{"compound": "SrGaO", "space_group": "P2/m, #10", "system": "Sr–Ga antisite pair, charge: 0", "method": "ML-r2SCAN+U", "formation energy of a close antisite pair [eV]": 3.8}
{"compound": "(Tc,Lu)O_x-inserted amorphous SiO2/HfO2 (inserted cations: 50% Tc, 50% Lu)", "method": "ML-DFT-r2SCAN", "remark": "a learned potential made the glass; this method failed a lab check; the HfO2 is largely crystalline", "threshold voltage shift ΔV_th [V]": -0.18}
{"compound": "AlN(10-10) covered by PdCoO2", "method": "ML-r2SCAN with HSE06 band edges", "remark": "this method failed a lab check", "electron barrier height [eV]": 3.9}
{"compound": "Ta7Ti14Si15As18Se3", "space_group": "P-4m2, #115", "method": "ML-DFT-r2SCAN", "predicted energy gap [eV]": 0.0}